# A fitted model's guesses for real and hypothetical materials (not first-principles results)

formula, space group, case, functional, remark, result
TlGa2Ge2, C2/c, -, ML-r2SCAN, -, K_0 50.4 GPa
ZnO(10-10) contacted by VB2, -, -, ML-r2SCAN with HSE06 band edges, this method failed a lab check, n-type barrier height -0.08 eV
amorphous Sr oxynitride with 15% N, -, -, ML-r2SCAN+rVV10, a learned potential made the glass, Young's modulus 47.5 GPa
amorphous Al0.65Ta0.25Ge0.1O1.8, -, -, ML-r2SCAN+rVV10, a learned potential made the glass, mass density ρ_m 4.95 g/cc
Pr2PbGe2S8, "Cc, monoclinic", T/K = 300, ML-r2SCAN+rVV10, -, isotope-pure lattice thermal conductivity (LTC) 0.57 W m-1 K-1
bilayer Cr(OH)2, -, -, ML-r2SCAN+rVV10, this method failed a lab check, interlayer separation energy 0.701 J m-2
In0.0625Al0.875Ga0.0625As/Ge on GaAs(001), -, -, ML-HSE06 + SOC, this method failed a lab check, conduction-band offset (Ge minus In0.0625Al0.875Ga0.0625As) -0.07 eV
Pd5B2 on 3C-SiC(001), -, -, ML-r2SCAN, -, γ_int 1.12 J m-2
monolayer HfS2 on CoSi2(111), -, -, ML-r2SCAN+rVV10 with HSE06 band edges, this method failed a lab check, n-type barrier height 0.37 eV
Zn3Se2F2, "P21/c, monoclinic", -, ML-r2SCAN, -, estimated energy band gap 2.09 eV
LaAsP4, "P21/m, monoclinic", -, ML-r2SCAN+rVV10, without LO-TO splitting, highest optical phonon frequency at Γ 485 1/cm
Ba10(PO4)6S, P63/m, -, ML-r2SCAN, -, low-frequency dielectric constant 11.6
Sc4PdAl12, Im-3m, -, ML-r2SCAN, -, resistivity ρ at 300 K 22.9 μΩ·cm
BaCu2S2(100) [Pnma]/Ag2BaSnSe4(001) [I222] interface, -, -, ML-r2SCAN+rVV10 with HSE06 band edges, -, valence-band offset (BaCu2S2 minus Ag2BaSnSe4) -0.51 eV
Y3AuAl3, C2/m, (110) surface, ML-RPBE, -, E_ad of O using RPBE -2.63 eV
Co3Th3Na2Ge2Sb5, "F-43m, cubic", -, ML-r2SCAN, -, m_h* 1.38 m_0